# Learned estimates of DFT results for materials that may not exist (not calculations)

Calculations on Hg3Se2F2 (I213, no. 199) (at 300 K) with ML-r²SCAN yield an isotope-pure lattice thermal conductivity (LTC) of 0.64 W/mK.

With ML-r²SCAN, we obtain for Tb2CBr2 (R-3m, no. 166) (at 300 K) an isotope-pure lattice thermal conductivity (LTC) of 6.1 W/mK.